These calculated values have been blurred a little, so none is exact.

The value we adopt for the approximate r²SCAN migration barrier ΔEm in all three dimensions (upper limit) of Be diffusing interstitially in wurtzite aluminum nitride (P63mc, q=+2) (remark: The lowest form's or the saddle's largest moves, in the smaller cell and then in HSE06, add up to over 0.8 Å, so HSE06's value is less sure) is 1.64 eV.
Our approximate r²SCAN+rVV10 with HSE06 band edges estimate of the VBO (AlSb − RbI) for F-43m AlSb(110) on Fm-3m RbI(100) is 2.01 eV.
Approximate r²SCAN | an Al-for-Sn substitution paired with an O-site vacancy (Al_Sn–V_O) in rutile tin dioxide | lowest energy found at a separation of 3.61 Å relative to the nearest-neighbor pair (charge state +1) | 0.7 eV
With exchange and correlation described by approximate r²SCAN, the migration barrier ΔEm in all three dimensions (upper limit) for Pt diffusing interstitially in rutile germanium dioxide (P42/mnm, q=+2) is 1.77 eV.
If approximate HSE06 is used for a Mg-for-Si substitution paired with a Mg-for-Si substitution (Mg_Si–Mg_Si) in beta-silicon nitride (remark: the host may rearrange around Mg_Si–Mg_Si(-1)), the resulting (-1/-2) charge transition level above the VBM is 2.11 eV.
Checked the approximate HSE06 association energy for n-type limit, EF = Ec (> 0 is attractive) for a Si-for-Ga substitution paired with the H interstitial (Si_Ga–H_i) in β-gallium oxide and got about 0.00 eV.
